ML estimates (not calculations):

[ML-r2SCAN] NbCrIn4Cu3Pd2 (P4mm): ΔEf = -0.15 eV/atom
[ML-r2SCAN] Nb6V3Ga2Co4Mo3 (Pmm2), (111) slab: E_surf = 2.70 J m-2
[ML-r²SCAN+rVV10] monolayer PbI2 on Co(0001): unrelaxed separation energy per unit area = 0.59 J m-2
[ML-r2SCAN] ordered Sr0.4Ca0.6AlP (Pnma): bulk modulus B0 = 58 GPa
[ML-r²SCAN with hybrid band edges] a-Sc0.8Ho0.2O1.5/GaN gate stack (remark: a learned potential made the glass; this method failed a lab check; 4f levels left out): electron tunneling barrier = 1.64 eV
[ML-r²SCAN+rVV10] AgMg(110)–fluorite-structured CoSi2(110) interface (remark: this method failed a lab check): reversible work per unit area to separate the interface into two free surfaces = 2.47 J m-2
[ML-r²SCAN+rVV10 with HSE06 band edges] RbDyS2(11-20) [R-3m]/Ag2MoO4(110) [Fd-3m] stack (remark: 4f levels left out): hole barrier from RbDyS2 into Ag2MoO4 = 0.60 eV
[ML-r2SCAN] Li3Cu4HgF14 (I-42m): mh = 12.1 mₑ
[ML-r2SCAN] ScPdAuZn (F-43m): ωp = 6.59 eV
[ML-r²SCAN+rVV10 with HSE06 band edges] AlInN2(100) [Pmc21] [wurtzite (11-20)]/In2O3(110) [Ia-3] stack: hole barrier from AlInN2 into In2O3 = 1.58 eV
[ML-r²SCAN+U] Ta3Co2NbO9 (C2): mh = 3.7 mₑ
[ML-HSE06 with spin–orbit coupling] Ge/Si0.8125Ge0.1875 heterojunction (substrate: GaAs0.5625P0.4375(001)) (remark: this method failed a lab check): hole barrier from Ge into Si0.8125Ge0.1875 = 0.70 eV
[ML-r2SCAN] LaSc2Al3Ge2Pt (P1): predicted electronic band gap = 0.00 eV
[an ML model of a dielectric-dependent hybrid with spin–orbit coupling] β-Y0.5Ga1.5O3/β-Al0.75Ga1.25O3 heterojunction (substrate: β-Al0.25Ga1.75O3(010)) (remark: this method failed a lab check): electron barrier from β-Y0.5Ga1.5O3 into β-Al0.75Ga1.25O3 = 0.33 eV
[ML-r²SCAN+U] MnTiSiO5 (P-1): bulk modulus B0 = 138 GPa
[ML-r2SCAN] FePt/Si(110) Schottky contact: γ_int = -0.09 J m-2